Calculated results with some random noise added

Task: estimate the approximate HSE06 result for an Au–F defect pair (Au_Si–F_i) in diamond cubic Si.
Answer: complex binding energy ((Au_Si–F_i)⁻¹ from Au_Si⁰ + F_i⁻¹, isolated defects minus complex) 0.76 eV

Task: estimate the approximate HSE06 result for an Al–vacancy defect pair (Al_Hf–V_O) in ordered Hf0.5Zr0.5O2 (Pc) (ordered alloy).
Answer: (+2/+1) CTL above the VBM 0.36 eV

Task: estimate the approximate r2SCAN result for C interstitial migration in tetragonal SnO (P4/nmm) (q = -2) (remark: In r2SCAN a form with the displaced host atom further from the guest, or the host further rearranged, lies up to 0.8 eV below the lowest compact form).
Answer: barrier to migration along the (0 0 1) plane 1.02 eV

Task: estimate the approximate HSE06 result for a N–N defect pair (N_O–N_O) in B4 ZnO.
Answer: (−1/−2) CTL above the VBM 2 eV